ML-r2SCAN gives NdIrGe2(010) surface (space group Cm) a workfunction of 4.09 eV.

ML-r2SCAN gives SrIr4As6(010) surface (space group C2/c) a workfunction of 4.39 eV.